Nb2B6As [Pmma], (011) surface by ML-r²SCAN → electron work function 4.82 eV